amorphous C₀.₆₅Si₀.₂₄N₀.₀₆H₀.₀₅ (mass density 2.289 g cm⁻³) by ML-r2SCAN+rVV10 (remark: a learned potential made the glass) => E-modulus 183 GPa
Pd₂HfS₆ (Pmn2₁) by ML-r2SCAN, quasi-harmonic to first order => mean linear thermal expansion coefficient at 300 K from r2SCAN 9 ppm/°C
YTiGa₂BiS₈ (Pna2₁) by ML-DFT-r2SCAN => ε_∞ 7.6
LiNiVO₄ (Pnma) by ML-DFT-HSE06 => ε_∞ 4.1
AgBa₂AlO₄ (I4̄2m), Ag_Ba by ML-DD-RSH-CAM (remark: further charges may be stable) => (0/+) level relative to the valence band maximum 0.8 eV
amorphous Sb₃₄Se₅₁Te₁₅ by ML-DFT-r2SCAN (remark: a learned potential made the glass) => zero-frequency dielectric constant 33
Ba2Sb3AgGe4 (P-4m2) by ML-DFT-r2SCAN => predicted E_gap 0.0 eV
NbIr/zinc oxide (0001̄) metal-semiconductor junction by ML-r2SCAN with HSE06 band edges (remark: this method failed a lab check) => n-type SBH 0.0 eV
interface of indium arsenide with InAs₀.₆₂₅P₀.₃₇₅, pseudomorphic on AlAs₀.₃₇₅Sb₀.₆₂₅(001) by ML-HSE06+SOC (remark: this method failed a lab check) => electron barrier from InAs into InAs₀.₆₂₅P₀.₃₇₅ 0.2 eV
vanadium dihydride (110)/beryllium sulfide (110) by ML-r2SCAN+rVV10 with HSE06 band edges (remark: this method failed a lab check) => n-type SBH 1.6 eV
CdAlSbPo (R3m) by ML-r2SCAN and r2SCAN+rVV10 => ε_∞ 12
(110) LiMnNiAl surface (F4̄3m) by ML-DFT-r2SCAN => work function 3.8 eV